Machine-learning estimates, not calculations

cubic Sc2O3 in Ia-3, nearest-neighbour configuration of C on the Sc sublattice and Mg at a site normally held by Sc; ML-predicted HSE06; energy gain upon C_Sc(-1) + Mg_Sc(-1) → C_Sc–Mg_Sc(-2): 0.15 eV